These calculated values have been blurred a little, so none is exact

approximate DFT-HSE06 run on monoclinic HfO₂, Ta-for-Hf substitution finished: ε(+1/0) − E_v = 4.39 eV
approximate DFT-HSE06 run on beta-Si3N4 in P63/m, C on Si's site next to a vacancy of N (remark: C_Si–v_N can rearrange into a lower defect) finished: E_bind (neutral defects, > 0 is attractive) = 2.26 eV
approximate DFT-HSE06 run on hexagonal La2O3 in P-3m1, Al on La's site next to N on O's site finished: E_bind (neutral defects, > 0 is attractive) = -0.01 eV
approximate DFT-HSE06 run on corundum (Al₂O₃), complex of a F-for-O substitution and an Y-for-Al substitution finished: E_bind (E_F = E_v + E_g/2, > 0 is attractive) = 0.07 eV
approximate DFT-HSE06 run on β-Ga₂O₃ in C2/m, complex of an In-for-Ga substitution and a Zn-for-Ga substitution finished: ε(0/−1) − E_v = 1.02 eV
approximate DFT-HSE06 run on zinc-blende GaAs in F-43m, Cu on Ga's site next to N on As's site finished: ε(−1/−2) − E_v = 0.35 eV
approximate DFT-HSE06 run on rutile SnO2 in P42/mnm, Al on Sn's site next to N on O's site finished: E_bind ((Al_Sn–N_O)[−1] formed from Al_Sn[−1] + N_O[0], > 0 is attractive) = 0.43 eV
approximate DFT-r2SCAN run on wurtzite GaN, interstitial Mo (Moᵢ) diffusion, q = +2, unpaired electrons: 2 finished: E_mig within the (0 0 1) plane = 1.27 eV
approximate DFT-r2SCAN run on cuprite Cu₂O, interstitial Ni (Niᵢ) diffusion, q = +1, unpaired electrons: 1 finished: three-dimensional migration energy = 0.78 eV
approximate DFT-HSE06 run on wurtzite ZnO in P63mc, In on Zn's site next to Sn on Zn's site finished: E_bind (neutral defects, > 0 is attractive) = 0.35 eV
approximate DFT-HSE06 run on baddeleyite (ZrO₂), complex of an Al-for-Zr substitution and a Sc-for-Zr substitution finished: E_bind (n-type limit, E_F = E_c, > 0 is attractive) = -0.19 eV
approximate DFT-HSE06 run on Si2N2O in Cmc21, vacancy of Si next to interstitial H (remark: v_Si–H_i(-3) may not be converged) finished: ε(−2/−3) − E_v = 3.83 eV
approximate DFT-HSE06 run on alpha-quartz SiO₂, complex of a Ge-for-Si substitution and the H interstitial finished: ε(+1/−1) − E_v = 4.33 eV
approximate DFT-HSE06 run on 2H-AlN, complex of a Ca-for-Al substitution and a Zr-for-Al substitution finished: E_bind ((Ca_Al–Zr_Al)[−1] formed from Ca_Al[−1] + Zr_Al[0], > 0 is attractive) = 0.21 eV
approximate DFT-HSE06 run on C in Fd-3m, O on C's site next to O on C's site finished: E_c − ε(+1/0) = 3.05 eV
approximate DFT-HSE06 run on zinc-blende CdTe, complex of a P-for-Te substitution and a Te vacancy defect (remark: the host may rearrange around P_Te–v_Te(-1)) finished: E_bind ((P_Te–Vac_Te)[−1] formed from P_Te[−1] + Vac_Te[0], > 0 is attractive) = 0.23 eV
approximate DFT-HSE06 run on antiferrodistortive SrTiO₃, complex of a La-for-Sr substitution and an O vacancy defect (remark: sensitive to the host's soft mode; the perfect host can distort, which the reference lacks) finished: E_bind (n-type limit, E_F = E_c, > 0 is attractive) = 0.36 eV
approximate DFT-HSE06 run on anatase TiO₂, complex of a N-for-O substitution and a N-for-O substitution (remark: a level of N_O–N_O may be missing) finished: E_bind (neutral defects, > 0 is attractive) = 1.71 eV
approximate DFT-r2SCAN run on ZnTe in F-43m, Be migration by the interstitial mechanism, zinc-blende, charge +2 finished: three-dimensional migration energy = 0.34 eV
approximate DFT-HSE06 run on C-type Sc₂O₃, complex of an Al-for-Sc substitution and a Sc vacancy defect (remark: the host may rearrange around Al_Sc–v_Sc(+1); the host may rearrange around v_Sc(+1)) finished: E_bind ((Al_Sc–Vac_Sc)[+1] formed from Al_Sc[0] + Vac_Sc[+1], > 0 is attractive) = 0.41 eV
approximate DFT-r2SCAN run on tetragonal SnO, interstitial Al (Alᵢ) diffusion, q = +3 (remark: The lowest form's or the saddle's largest moves, in the smaller cell and then in HSE06, add up to over 0.8 Å, so HSE06's value is less sure) finished: E_mig within the (0 0 1) plane = 1.62 eV
approximate DFT-HSE06 run on α-CaF₂, complex of a Ca vacancy defect and a F vacancy defect (remark: the host may rearrange around v_Ca–v_F(+1); the host may rearrange around v_Ca(0)) finished: E_bind ((Vac_Ca–Vac_F)[+1] formed from Vac_Ca[0] + Vac_F[+1], > 0 is attractive) = 0.34 eV
approximate DFT-HSE06 run on diamond cubic Si, complex of a substitutional Bi impurity and the N interstitial finished: ε(+1/0) − E_v = 0.16 eV
approximate DFT-r2SCAN run on orthorhombic YF₃, interstitial H (Hᵢ) diffusion, q = +1 finished: E_mig within the (0 1 0) plane = 0.22 eV
approximate DFT-HSE06 run on bixbyite In2O3 in Ia-3, Zn on In's site next to Zn on In's site finished: E_bind ((Zn_In–Zn_In)[−2] formed from Zn_In[−1] + Zn_In[−1], > 0 is attractive) = -0.86 eV
approximate DFT-HSE06 run on HfZrO4 in Pc, La on Hf's site next to Mg on Hf's site, an ordered alloy (remark: the host may rearrange around La_Hf–Mg_Hf(+1); the host may rearrange around Mg_Hf(+1); a lower state of Mg_Hf(+1) may be missing) finished: E_bind ((La_Hf–Mg_Hf)[+1] formed from La_Hf[0] + Mg_Hf[+1], > 0 is attractive) = 1.01 eV
approximate DFT-HSE06 run on zinc-blende GaSb, complex of antisite Ga on the Sb sublattice and a Si-for-Sb substitution finished: ε(−1/−2) − E_v = 0.51 eV
approximate DFT-r2SCAN run on MoS2 in P63/mmc, C migration by the interstitial mechanism, bulk 2H, charge 0 finished: E_mig within the (0 0 1) plane = 2.68 eV
approximate DFT-HSE06 run on BN in F-43m, vacancy of B next to a vacancy of N finished: ε(0/−1) − E_v = 2.78 eV
approximate DFT-HSE06 run on zircon (ZrSiO₄), complex of an Al-for-Si substitution and an Y-for-Zr substitution finished: ε(0/−1) − E_v = 0.31 eV
approximate DFT-r2SCAN run on α-quartz GeO₂, interstitial Si (Siᵢ) diffusion, q = +4 (remark: The lowest form's or the saddle's largest moves, in the smaller cell and then in HSE06, add up to over 0.8 Å, so HSE06's value is less sure) finished: energy barrier for migration along [0 0 1] = 1.43 eV
approximate DFT-r2SCAN run on 3C-SiC, interstitial Au (Auᵢ) diffusion, q = +1 finished: three-dimensional migration energy = 1.98 eV